{"compound": "C2H6NI2", "space_group": "P-1", "method": "ML-r²SCAN+rVV10", "estimated VBM–CBM gap [eV]": 1.8}
{"compound": "SrMg2RuZn", "space_group": "P4/mmm", "method": "ML-r²SCAN", "estimated VBM–CBM gap [eV]": 0.0}
{"compound": "AlGa4AgAu", "space_group": "R-3m", "method": "ML-r²SCAN", "estimated VBM–CBM gap [eV]": 0.0}
{"compound": "Cd5Mn2Ir8Ga6S28", "space_group": "I-42m", "method": "ML-r²SCAN", "estimated VBM–CBM gap [eV]": 1.0}
{"compound": "CsZn4Rh2Al2", "space_group": "P1", "method": "ML-r²SCAN", "estimated VBM–CBM gap [eV]": 0.0}
{"compound": "Cs3RbAg2P2", "space_group": "Pm", "method": "ML-r²SCAN+rVV10", "estimated VBM–CBM gap [eV]": 1.2}
{"compound": "Cd24Zn7TiSe32", "space_group": "Cm", "method": "ML-r²SCAN", "estimated VBM–CBM gap [eV]": 0.1}
{"compound": "Cs2CuH7", "space_group": "I4/mmm", "method": "ML-r²SCAN+rVV10", "estimated VBM–CBM gap [eV]": 2.6}
{"compound": "AgGa", "space_group": "R-3m", "method": "ML-r²SCAN", "estimated VBM–CBM gap [eV]": 0.0}
{"compound": "Sc5Zr3", "space_group": "Pmn21", "method": "ML-r²SCAN", "estimated VBM–CBM gap [eV]": 0.0}
{"compound": "Nd3HoTm2O12", "space_group": "Cm", "method": "ML-r²SCAN", "remark": "4f levels left out", "estimated VBM–CBM gap [eV]": 4.2}
{"compound": "Na2Tl3InI6", "space_group": "C2/m", "method": "ML-r²SCAN+rVV10", "estimated VBM–CBM gap [eV]": 2.1}
{"compound": "Sc10Ge3P3", "space_group": "P-62m", "method": "ML-r²SCAN", "estimated VBM–CBM gap [eV]": 0.0}
{"compound": "Hf16O31Se", "space_group": "Fmm2", "method": "ML-r²SCANh", "estimated VBM–CBM gap [eV]": 3.9}
{"compound": "CsZnGaSe3", "space_group": "C2/c", "method": "ML-r²SCAN", "estimated VBM–CBM gap [eV]": 2.2}
{"compound": "BaSrZrS4", "space_group": "I4mm", "method": "ML-r²SCAN+rVV10", "estimated VBM–CBM gap [eV]": 0.9}